Predictions of a model fitted to DFT:

amorphous silicon tungsten oxynitride (W/(Si+W) = 0.05, N/(N+O) = 0.15) by ML-r2SCAN+rVV10 (remark: a learned potential made the glass) → gravimetric density 2.63 g/cc
amorphous Zr63Si37 oxide by ML-r2SCAN+rVV10 (remark: a learned potential made the glass) → gravimetric density 4.26 g/cc
amorphous silicon tantalum aluminum oxynitride (Ta/(Si+Ta+Al) = 0.24, Al/(Si+Ta+Al) = 0.17, N/(N+O) = 0.38) by ML-r2SCAN+rVV10 (remark: a learned potential made the glass) → gravimetric density 4.51 g/cc
amorphous Ni58Zr17Ta12Ti13 by ML-r²SCAN (remark: a learned potential made the glass) → gravimetric density 9.07 g/cc
a-Se0.51P0.49 by ML-r2SCAN+rVV10 (remark: a learned potential made the glass) → gravimetric density 3.50 g/cc
a-Y0.3In0.28W0.21Zn0.21O1.71 by ML-r2SCAN+rVV10 (remark: a learned potential made the glass) → gravimetric density 6.32 g/cc
a-B0.52Fe0.4W0.08 by ML-r²SCAN (remark: a learned potential made the glass) → gravimetric density 8.06 g/cc
a-S0.45Te0.29Mg0.21Sb0.05 by ML-r2SCAN+rVV10 (remark: a learned potential made the glass) → gravimetric density 4.01 g/cc
a-Ti0.77Te0.23Ox by ML-r2SCAN+rVV10 (remark: a learned potential made the glass) → gravimetric density 4.34 g/cc
a-La0.47Si0.46Nb0.07O1.8 by ML-r2SCAN+rVV10 (remark: a learned potential made the glass) → gravimetric density 4.69 g/cc
amorphous Ge43Sb6In4Se47 by ML-r2SCAN+rVV10 (remark: a learned potential made the glass) → gravimetric density 4.99 g/cc
amorphous Si63Hf37 oxide by ML-r2SCAN+rVV10 (remark: a learned potential made the glass) → gravimetric density 4.55 g/cc
amorphous Ni0.78B0.13Si0.09 alloy by ML-r²SCAN (remark: a learned potential made the glass) → gravimetric density 8.23 g/cc
amorphous Zn8Ba6Al65Se21 by ML-r2SCAN+rVV10 (remark: a learned potential made the glass) → gravimetric density 3.68 g/cc
amorphous Nb57Sn34In9 oxide by ML-r2SCAN+rVV10 (remark: a learned potential made the glass) → gravimetric density 5.26 g/cc
amorphous Ba7S41Te52 by ML-r2SCAN+rVV10 (remark: a learned potential made the glass) → gravimetric density 4.66 g/cc